Estimates for ideal, clean interfaces

Calculations on P6/mmm HfB2(11-20) on R-3m Pt2Te3(0001) with estimated r²SCAN+rVV10 yield a work of separation W_sep of 1.42 J/m2.
With estimated r²SCAN+rVV10, we obtain for hexagonal TaSi2 (0001) grown on fcc Pd (100) a work of separation W_sep of 4.68 J/m2.
With estimated r²SCAN+rVV10, we obtain for Pnnm PtGe2(110) on F-43m TiPtGe(100) (remark: this method failed a lab check: work of separation) a work of separation W_sep of 2.32 J/m2.
Calculations on Im-3m Cr(110) on Pm-3m NbO(110) with estimated r²SCAN+rVV10 yield a work of separation W_sep of 2.23 J/m2.
With estimated r²SCAN+rVV10, we obtain for orthorhombic ScGe (010) grown on orthorhombic Pt3Ge2 (001) a work of separation W_sep of 2.22 J/m2.
Calculations on Pm-3m HoTl(110) on R-3m KSmS2(10-14) with estimated r²SCAN+rVV10 (remark: this method failed a lab check: work of separation) yield a work of separation W_sep of 1.02 J/m2.
With estimated r²SCAN+rVV10, we obtain for cubic TiRu (111) grown on hexagonal Cd (0001) a work of separation W_sep of 2.75 J/m2.
Calculations on orthorhombic KO (110) grown on orthorhombic CsS (011) with estimated r²SCAN+rVV10 yield a work of separation W_sep of 0.34 J/m2.
Calculations on face-centered cubic Ag (111) grown on cubic BaO (100) with estimated r²SCAN+rVV10 (remark: this method failed a lab check: work of separation) yield a work of separation W_sep of 0.63 J/m2.
With estimated r²SCAN+rVV10, we obtain for orthorhombic NiGe (001) grown on monoclinic TaSb2 (001) a work of separation W_sep of 2.64 J/m2.
With estimated r²SCAN+rVV10, we obtain for bcc K (110) grown on cubic Mg2Ge (110) (remark: this method failed a lab check: work of separation) a work of separation W_sep of 0.69 J/m2.
With estimated r²SCAN+rVV10, we obtain for Cmcm ZrSi(010) on Fd-3m LaPt2(110) a work of separation W_sep of 2.89 J/m2.
With estimated r²SCAN+rVV10, we obtain for Pm-3m PbTiO3(100) on F-43m AlAs(110) a work of separation W_sep of 1.14 J/m2.
With estimated r²SCAN+rVV10, we obtain for the interface between Ni (001) and V-ended V3Si (111) (remark: this method has passed no lab check, and failed one on pairs that react) a work of separation W_sep of 4.77 J/m2.
Calculations on bcc K (100) grown on cubic AuZn (110) with estimated r²SCAN+rVV10 yield a work of separation W_sep of 1.08 J/m2.
Calculations on Pnma Pd3B(001) on R-3m Sr3V2O8(01-12) with estimated r²SCAN+rVV10 (remark: this method failed a lab check: work of separation) yield a work of separation W_sep of 1.19 J/m2.